Estimated by a model fitted to DFT

Crystal	Theory	Work of separation [J/m²]
I4/mcm Cr5B3(101) on Pm-3m ScRh3(110)	estimated r2SCAN+rVV10	5.38